# Predictions of a model fitted to DFT for real and hypothetical materials (not calculations)

At the ML-HSE06 with spin–orbit coupling level, an In$_{0.625}$Ga$_{0.375}$As$_{0.6875}$P$_{0.3125}$/ZnCdSe (Zn content 6.25%) heterostructure on In$_{0.5}$Al$_{0.5}$As$_{0.625}$Sb$_{0.375}$(001) (remark: this method failed a lab check) shows a VBO (In$_{0.625}$Ga$_{0.375}$As$_{0.6875}$P$_{0.3125}$ relative to Zn$_{0.0625}$Cd$_{0.9375}$Se) of 0.79 eV.
At the ML-HSE06 with spin–orbit coupling level, an AlAsSb (Sb content 87.5%)/InAsP (P content 93.75%) heterostructure on AlAs$_{0.875}$Sb$_{0.125}$(001) (remark: this method failed a lab check) shows a VBO (AlAs$_{0.125}$Sb$_{0.875}$ relative to InAs$_{0.0625}$P$_{0.9375}$) of 0.83 eV.
According to ML-HSE06 with spin–orbit coupling, an In$_{0.25}$Ga$_{0.75}$As$_{0.1875}$Sb$_{0.8125}$/Al$_{0.875}$Ga$_{0.125}$As$_{0.75}$Sb$_{0.25}$ heterostructure on InP(001) (remark: this method failed a lab check) has a VBO (In$_{0.25}$Ga$_{0.75}$As$_{0.1875}$Sb$_{0.8125}$ relative to Al$_{0.875}$Ga$_{0.125}$As$_{0.75}$Sb$_{0.25}$) of 0.94 eV.
According to ML-HSE06 with spin–orbit coupling, Ge/Si0.84375Ge0.15625 on Si(110) (remark: this method failed a lab check) has a VBO (Ge relative to Si$_{0.84375}$Ge$_{0.15625}$) of 0.92 eV.
At the ML-HSE06 with spin–orbit coupling level, an AlGaSb (Al content 12.5%)/In$_{0.375}$Al$_{0.625}$As$_{0.4375}$Sb$_{0.5625}$ heterostructure on InAs(001) (remark: this method failed a lab check) shows a VBO (Al$_{0.125}$Ga$_{0.875}$Sb relative to In$_{0.375}$Al$_{0.625}$As$_{0.4375}$Sb$_{0.5625}$) of 0.45 eV.
According to ML-HSE06 with spin–orbit coupling, an InAsP (P content 18.75%)/GaAsSb (Sb content 81.25%) heterostructure on GaSb(001) (remark: this method failed a lab check) has a VBO (InAs$_{0.8125}$P$_{0.1875}$ relative to GaAs$_{0.1875}$Sb$_{0.8125}$) of -0.57 eV.
At the ML-HSE06 with spin–orbit coupling level, an AlGaAs (Al content 25%)/GaAsP (P content 81.25%) heterostructure on AlAs$_{0.0625}$P$_{0.9375}$(001) (remark: this method failed a lab check) shows a VBO (Al$_{0.25}$Ga$_{0.75}$As relative to GaAs$_{0.1875}$P$_{0.8125}$) of 0.40 eV.
According to ML-HSE06 with spin–orbit coupling, a SiGe (Ge content 59.375%)/HgZnSe (Hg content 37.5%) heterostructure on InP(001) (remark: this method failed a lab check) has a VBO (Si$_{0.40625}$Ge$_{0.59375}$ relative to Hg$_{0.375}$Zn$_{0.625}$Se) of 0.85 eV.
According to ML-HSE06 with spin–orbit coupling, an AlGaSb (Al content 12.5%)/AlGaSb (Al content 37.5%) heterostructure on InP(001) (remark: this method failed a lab check) has a VBO (Al$_{0.125}$Ga$_{0.875}$Sb relative to Al$_{0.375}$Ga$_{0.625}$Sb) of 0.11 eV.
At the ML-HSE06 with spin–orbit coupling level, an InGaAs (In content 25%)/ZnSe heterostructure on GaAs(001) (remark: this method failed a lab check) shows a VBO (In$_{0.25}$Ga$_{0.75}$As relative to ZnSe) of 1.00 eV.
According to ML-HSE06 with spin–orbit coupling, In0.8125Ga0.1875As0.0625P0.9375/Al0.25Ga0.75Sb on GaSb(001) (remark: this method failed a lab check) has a VBO (In$_{0.8125}$Ga$_{0.1875}$As$_{0.0625}$P$_{0.9375}$ relative to Al$_{0.25}$Ga$_{0.75}$Sb) of -0.61 eV.
At the ML-HSE06 with spin–orbit coupling level, a CdSeTe (Te content 6.25%)/InAlP (In content 81.25%) heterostructure on InP(001) (remark: this method failed a lab check) shows a VBO (CdSe$_{0.9375}$Te$_{0.0625}$ relative to In$_{0.8125}$Al$_{0.1875}$P) of -0.08 eV.